# Estimates from a network trained on simulations for known or invented materials (not simulated directly)

ML-r²SCAN run on In4MgSr5 (space group P4/mmm) finished: permittivity at 633 nm (ε2) = 12.3
ML-r²SCAN run on ScPd4Ba2Ge3 (space group P-4m2) finished: permittivity at 633 nm (ε2) = 11.9
ML-r²SCAN run on Al4IrCu3Y2 (space group P-4m2) finished: permittivity at 633 nm (ε2) = 12.0
ML-r²SCAN run on Ni2MnNb3 (space group Pm) finished: permittivity at 633 nm (ε2) = 29.1
ML-r²SCAN run on RuTaY2Si2 (space group P-4m2) finished: permittivity at 633 nm (ε2) = 17.6
ML-r²SCAN run on ZnNiY2 (space group Pmn2_1) finished: permittivity at 633 nm (ε2) = 16.0
ML-r²SCAN run on Ba2Sr6Ca (space group P1) finished: permittivity at 633 nm (ε2) = 6.1
ML-r²SCAN run on K2Na12Al2Te4Au (space group Amm2) finished: permittivity at 633 nm (ε2) = 4.6
ML-r²SCAN run on LuNbCoPd2Pt6 (space group P4/mmm) finished: permittivity at 633 nm (ε2) = 33.8
ML-r²SCAN run on Mg2Au3Ca (space group P63/mmc) finished: permittivity at 633 nm (ε2) = 12.9
ML-r²SCAN run on Zn8Zr (space group I4/mmm) finished: permittivity at 633 nm (ε2) = 30.6
ML-r²SCAN run on Sc2TiCr3Pd12Rh6 (space group P4/mmm) finished: permittivity at 633 nm (ε2) = 25.8